# Surrogate-model predictions for known or invented materials (not first-principles results)

We ran ML-r2SCAN+U on Al2(PO4)(OH) (Pnnm) and found that its K0 is 122 GPa.